According to ML-r2SCAN with HSE06 band edges, Mn$_\text{Th}$ in ThN$_2$ (#12) (remark: further charges may be stable) has an ε(1-/0) − E$_v$ of 0.9 eV.
According to ML-r2SCAN+U and HSE06, Ga$_3$FeIr$_3$I$_9$O$_{24}$ (#35) has a static k value of 11.
According to ML-r2SCAN+rVV10 with HSE06 band edges, tetragonal ZnGeAs$_2$(110) on top of tetragonal SnO$_2$(100) has a valence band discontinuity ΔE$_v$ (positive if higher in ZnGeAs$_2$) of 3.2 eV.
At the ML-r2SCAN on a learned potential's paths level, O vacancy diffusion in P$_3$O$_7$ (#9) (ion charge: 2, path: the easiest) shows an activation energy for migration of 0.8 eV.
According to ML-r2SCAN+rVV10, KNa$_5$Cl$_6$ (#12) has an estimated electronic band gap of 5.9 eV.
At the ML-r2SCAN+rVV10 with HSE06 band edges level, cubic GaP(110) on top of tetragonal Sm$_2$O$_2$Te(103) (remark: 4f levels left out) shows a valence band discontinuity ΔE$_v$ (positive if higher in GaP) of -0.1 eV.
According to ML-r²SCAN, Y$_2$CuTi$_4$O$_{12}$ (#2) (absolute temperature 300 K) has a κ$_L$ (isotopically pure) of 4 W m⁻¹ K⁻¹.
At the ML-r2SCAN+rVV10 level, ML PdS$_2$ contacted by NiAl(110) shows an unrelaxed W$_{sep}$ of 1.7 J m-2.